The numbers that follow are not calculations or measurements: all are machine-learned estimates of what the specified method would give. Some random noise has been added.

Turning to a vacancy with two N and one Zn on neighbouring lattice sites in Si-I, the ML-DFT-HSE06 vacancy-dopant cluster binding energy (amount by which the neutral cluster lies below all its isolated neutral parts) amounts to 6.9 eV.
Our ML-r2SCAN+rVV10 estimate of the work of separation (relaxed, with the impurity staying on whichever surface gives the lower energy) for the Cu(111)/B-terminated aluminium diboride-structured NbB₂(0001) junction incorporating 5.3 atoms of carbon per square nanometre (remark: this method has passed no lab check, and failed one on pairs that react) is about 2.9 J m-2.
In the ML-DFT-r2SCAN description of an interstitial sulfur atom placed at the NiGe-on-Si(110) interface (remark: an idealized interface), the dopant segregation energy (best interface site relative to the semiconductor interior, negative if the interface is preferred) is about -1.4 eV.
The predicted interfacial work of separation (both surfaces relaxed, impurity retained by the one that binds it more strongly) for X2 oxyorthosilicate-structured Y₂SiO₅(1̄11) covered first with 9.2e14 atoms/cm² of hydrogen and then with W(110) (remark: not checked against measurements), using ML-DFT-r2SCAN, is 0.7 J m-2.
